| crystal | symmetry | theory | m<sub>e</sub>* [m₀] |
|---|---|---|---|
| Ca<sub>2</sub>V<sub>2</sub>O<sub>7</sub> (calcium pyrovanadate) | #2 | ML-r2SCAN | 16.2 |